{"compound": "Y7In3N2", "space_group": "Cmmm", "method": "ML-DFT-HSE06", "predicted band gap [eV]": 0.00}
{"compound": "InAlAs (In content 87.5%)/In0.8125Al0.1875As0.8125Sb0.1875 heterojunction (substrate: GaSb(110))", "method": "ML-HSE06+SOC", "remark": "this method failed a lab check", "electron barrier from the first layer into the second [eV]": 0.16}
{"compound": "calcium hydride iodide (001) on zinc oxide (0001)A", "method": "ML-r2SCAN+rVV10", "remark": "this method failed a lab check", "work of separation [J/m²]": 0.72}
{"compound": "Fe12Sn", "space_group": "I4/mmm", "method": "ML-DFT-r2SCAN", "plasma frequency [eV]": 4.18}